Task: estimate the ML-r2SCAN+rVV10 with HSE06 band edges result for a Nb2CS2 contact to 1L-PdSe2 (remark: this method failed a lab check).
Answer: φ_Bn 1.73 eV

Task: estimate the ML-r2SCAN+rVV10 with HSE06 band edges result for monolayer MoSSe (Se side down) on Nb(100) (remark: this method failed a lab check).
Answer: φ_Bn 0.82 eV

Task: estimate the ML-r2SCAN+rVV10 with HSE06 band edges result for a rhodium ditelluride contact to 1L-MoSSe (Se side down) (remark: this method failed a lab check).
Answer: φ_Bn 1.19 eV

Task: estimate the ML-r2SCAN+rVV10 with HSE06 band edges result for monolayer ZrS3 on AuIn2(111) (remark: this method failed a lab check).
Answer: φ_Bn 0.10 eV

Q: What does ML-r2SCAN+rVV10 with HSE06 band edges give for an iridium ditelluride contact to 1L-MoS2 (remark: this method failed a lab check)?
A: The φ_Bn is 0.79 eV.

Q: What does ML-r2SCAN+rVV10 with HSE06 band edges give for an yttrium(0001) contact to 1L-MoSe2 (remark: this method failed a lab check)?
A: The φ_Bn is 0.71 eV.

Task: estimate the ML-r2SCAN+rVV10 with HSE06 band edges result for a hafnium(0001) contact to 1L-arsenene (remark: this method failed a lab check).
Answer: φ_Bn 1.07 eV

Task: estimate the ML-r2SCAN+rVV10 with HSE06 band edges result for a magnesium(0001) contact to 1L-ZrSe2 (remark: this method failed a lab check).
Answer: φ_Bn 0.23 eV

Task: estimate the ML-r2SCAN+rVV10 with HSE06 band edges result for monolayer ZrS2 on VN(100) (remark: this method failed a lab check).
Answer: φ_Bn 0.31 eV

Q: What does ML-r2SCAN+rVV10 with HSE06 band edges give for monolayer PtSe2 on Pt3Sn(111) (remark: this method failed a lab check)?
A: The φ_Bn is 0.95 eV.

Task: estimate the ML-r2SCAN+rVV10 with HSE06 band edges result for a nickel ditelluride contact to 1L-α-In2Se3 (octahedral indium down) (remark: this method failed a lab check).
Answer: φ_Bn -0.33 eV

Task: estimate the ML-r2SCAN+rVV10 with HSE06 band edges result for a tantalum nitride (100) contact to 1L-MoSe2 (remark: this method failed a lab check).
Answer: φ_Bn 0.46 eV